Estimates, from a fitted model

The ML-estimated Debye temperature of lead yttrium iridium oxide (Pb2YIrO6) [P21/c] is of order 244 K.
The ML-estimated Debye temperature of Ge20.4Sn3.6H12 is of order 248 K.
The ML-estimated Debye temperature of NiAl2 is of order 414 K.
The ML-estimated Debye temperature of Zn8Ni5 intermetallic is of order 512 K.